Surrogate-model predictions

ML-estimated r2SCAN+rVV10 run on Cmcm ZrGe2(010) on P63/mcm Hf5Al3N(10-10) finished: ideal work of separation = 3.37 J/m2